Approximate values: calculated results with some random noise added.

If you need the ε(-1/-3) − Ev for the (V_Si–Ti_Hf) defect complex in HfSiO4 (I41/amd) (remark: Ti_Hf–v_Si can rearrange into a lower defect), approximate r2SCAN meta-GGA gives 1.5 eV.
The entry for the (H_i–V_O) defect complex in alpha-quartz GeO2 records the approximate r2SCAN meta-GGA ε(+1/-1) − Ev as about 3.95 eV.
The approximate HSE06 hybrid DFT result for the ε(-1/-2) − Ev of C on O's site next to Y on Hf's site in HfZrO4 (Pc, an ordered alloy) is about 3.4 eV.
When Ge on Si's site next to interstitial H in diamond cubic Si (Fd-3m) is treated with approximate r2SCAN meta-GGA, the ε(+1/-1) − Ev is 0.47 eV.
Approximate r2SCAN meta-GGA ε(+1/0) − Ev for Sc on Hf's site next to Y on Hf's site in monoclinic HfO2 (P21/c) (remark: the host may rearrange around Sc_Hf–Y_Hf(+1)): -0.3 eV.
